Estimates, from a fitted model

# ML-estimated band gap [eV]; ML-estimated Debye characteristic temperature [K]; ML-estimated enthalpy of formation [eV/atom]
Se0.63W0.74Mo0.26S1.37 = 1.86, 268, -0.84
Cd0.17Zn0.83S = 3.28, 313, -0.99
ZnCuSeF = 2.32, 235, -1.22
Ti0.69Mn0.31O2 [P42/mnm] = 1.95, 730, -2.81
Li2SrSnS3.6O0.4 [I-42m] = 3.08, 296, -1.50
K3In3Ge7Se20 = 2.20, 178, -0.62
RbY(WO3)2 = 0.85, 405, -2.54
Nd3FeWO9 = 2.22, 404, -3.04
Sb0.52Bi0.48SeI = 1.43, 133, -0.32
RbCoO2 [R-3m] = 1.51, 322, -1.46
Pr0.8In0.2N = 1.43, 368, -1.34
SrMgCuMoO6 = 1.97, 429, -2.34
C6H11N2TaSe4 = 2.02, 199, -0.12
CsCa0.99Tm0.01Cl3 = 8.12, 215, -2.67
In2HgGeSe6 = 1.68, 181, -0.48
H0.15Cu2.85TeS3Br = 1.54, 235, -0.27